Rough figures, taken from calculations and perturbed at random

| crystal | space group | system | method | remark | result |
|---|---|---|---|---|---|
| α-quartz silica | P3$_2$21 | fluorine–magnesium defect pair ($\mathrm{F_{O}}$–$\mathrm{Mg_{Si}}$) | approximate hybrid DFT (HSE06) | the host may rearrange around F_O–Mg_Si(+1) | donor level (+/0) above E$_v$ 1.42 eV |
| 4H-silicon carbide | - | arsenic–vacancy defect pair ($\mathrm{As_{Si}}$–$\mathrm{v_{C}}$) | approximate hybrid DFT (HSE06) | - | acceptor ionization energy (0/-) 2.79 eV |
| monoclinic zirconium dioxide | - | fluorine–hydrogen defect pair ($\mathrm{F_{O}}$–$\mathrm{H_{i}}$) | approximate hybrid DFT (HSE06) | - | E$_{bind}$ (isolated defects minus complex) for $\mathrm{F_{O}}$[+] + $\mathrm{H_{i}}$[-] → ($\mathrm{F_{O}}$–$\mathrm{H_{i}}$)[0] 0.63 eV |
| wurtzite ZnO | P63mc | Ga on Zn's site next to a vacancy of O | approximate hybrid DFT (HSE06) | - | transition level (3+/+) above E$_v$ 1.59 eV |
| rutile germania | - | gallium–silicon defect pair ($\mathrm{Ga_{Ge}}$–$\mathrm{Si_{Ge}}$) | approximate hybrid DFT (HSE06) | - | E$_{bind}$ (isolated defects minus complex) for $\mathrm{Ga_{Ge}}$[-] + $\mathrm{Si_{Ge}}$[0] → ($\mathrm{Ga_{Ge}}$–$\mathrm{Si_{Ge}}$)[-] 0.42 eV |
| zinc-blende SiGe | F-43m | Sb on Si's site next to interstitial F, an ordered alloy | approximate hybrid DFT (HSE06) | F_i can rearrange into a lower defect | E$_{bind}$ (isolated defects minus complex) for neutral pair from neutral constituents 1.37 eV |
| monoclinic HfO2 | P21/c | Ba on Hf's site next to C on O's site | approximate hybrid DFT (HSE06) | the host may rearrange around Ba_Hf–C_O(+6); Ba_Hf–C_O(+6) may not be converged; the host may rearrange around Ba_Hf(0); the host may rearrange around C_O(+6); C_O(+6) may not be converged | E$_{bind}$ (isolated defects minus complex) for $\mathrm{Ba_{Hf}}$[0] + $\mathrm{C_{O}}$[6+] → ($\mathrm{Ba_{Hf}}$–$\mathrm{C_{O}}$)[6+] 1.41 eV |
| β-silicon nitride | - | phosphorus–hydrogen defect pair ($\mathrm{P_{Si}}$–$\mathrm{H_{i}}$) | approximate hybrid DFT (HSE06) | - | E$_{bind}$ (isolated defects minus complex) for $\mathrm{P_{Si}}$[-] + $\mathrm{H_{i}}$[-] → ($\mathrm{P_{Si}}$–$\mathrm{H_{i}}$)[2-] 0.8 eV |
| InGaZnO$_4$ (IGZO) | P2/m | tin interstitial migration, ordered crystalline, +4 charge state | approximate hybrid DFT (HSE06) | In r2SCAN a form with the displaced host atom further from the guest, or the host further rearranged, lies up to 0.9 eV below the lowest compact form | migration barrier height along [0 1 0] 0.98 eV |
| diamond cubic Si | Fd-3m | Bi on Si's site next to Zn on Si's site | approximate hybrid DFT (HSE06) | - | acceptor ionization energy (0/-) -0.1 eV |
| MgO | Fm-3m | Sc on Mg's site next to interstitial H | approximate hybrid DFT (HSE06) | - | E$_{bind}$ (isolated defects minus complex) for $\mathrm{Sc_{Mg}}$[+] + $\mathrm{H_{i}}$[+] → ($\mathrm{Sc_{Mg}}$–$\mathrm{H_{i}}$)[2+] -0.73 eV |
| C-type scandia | - | silicon–zirconium defect pair ($\mathrm{Si_{Sc}}$–$\mathrm{Zr_{Sc}}$) | approximate hybrid DFT (HSE06) | - | double acceptor level (-/2-) above E$_v$ 5.64 eV |